ML estimates for known or invented materials:

Calculations on the (10-1) surface of Sc₂Si₂O₇ (scandium disilicate) (space group P2₁/c) with ML-DFT (r2SCAN) yield an ionization energy of 7.6 eV.
Calculations on the (101) surface of Cs₂TiMo₂TeO₁₂ (space group C2/m) with ML-DFT (r2SCAN) yield an ionization energy of 5.7 eV.
Calculations on the (001) surface of titanium cobalt tin telluride Ti₂Co₂SnTe (space group P-4m2) with ML-r²SCAN+rVV10 yield an ionization energy of 3.9 eV.
With ML-r²SCAN+rVV10, we obtain for the (100) surface of BaZn3S4 (space group I-42m) an ionization energy of 5.5 eV.
Calculations on the (010) surface of magnesium zinc oxide MgZn₂O₃ (space group Cc) with ML-DFT (r2SCAN) yield an ionization energy of 5.8 eV.
Calculations on the (001) surface of LuScBr₂O₈ (space group Pnma) with ML-r²SCAN+rVV10 yield an ionization energy of 7.3 eV.
Calculations on the (0001) surface of Tm₂O₂S (thulium oxysulfide) (space group P-3m1) with ML-DFT (r2SCAN) (remark: 4f levels left out) yield an ionization energy of 5.6 eV.
Calculations on the (001) surface of magnesium barium selenide MgBaSe₂ (space group Pnma) with ML-r²SCAN+rVV10 yield an ionization energy of 5.6 eV.